Crystal & Symmetry & Case & Theory & Remark & Result \\
\hline
Tl₃Bi₂ScS₆ & C2/m & - & ML-r2SCAN+rVV10 & - & shear modulus 25.5 GPa \\
TlAl4F13 & I-4 & (100) surface & ML-DFT-r2SCAN & - & surface energy 0.68 J/m² \\
Zr₈Sc₂₂Ta₁₅Pd₆N₄ & R3m & - & ML-r2SCAN+rVV10 & - & bulk modulus 125 GPa \\
Dy₇AlS₅ & Cmcm & (110) face & ML-r2SCAN+rVV10 & - & surface energy 1.25 J/m² \\
La₃Pd₂Ga₉ & Immm & (123) face & ML-DFT-r2SCAN & - & work function 3.76 eV \\
SnO₂(100)/LiZnP(110) & - & - & ML-r2SCAN+rVV10 & this method failed a lab check & work of separation 1.12 J/m² \\
AlNbCu & P4/nmm & (103) surface & ML-DFT-r2SCAN & - & surface energy 2.06 J/m² \\
a-SiO₂/a-HfO₂ (oxide layer: 75% In + 25% Ca) & - & - & ML-DFT-r2SCAN & a learned potential made the glass; this method failed a lab check; the HfO2 is largely crystalline & threshold shift -0.399 V \\
KLiV2Cr2P2O14 & P21 & - & ML-r2SCAN+U & - & mean linear thermal expansion at 300 K 8.2 ppm/K \\
a-Zr₀.₇₁Hf₀.₁₄Y₀.₁₁Ti₀.₀₄O₁.₉₅ & - & - & ML-r2SCAN+rVV10 & a learned potential made the glass & Young's modulus 139 GPa \\
Sr2Ru12P7 & P-6 & - & ML-r2SCAN, quasi-harmonic to first order & - & mean linear thermal expansion at 300 K by r2SCAN 7.7 10⁻⁶/K \\
Rb₂CoF₆ & Fm3̄m & - & ML-r2SCAN+U & - & electron effective mass 21.6 electron masses \\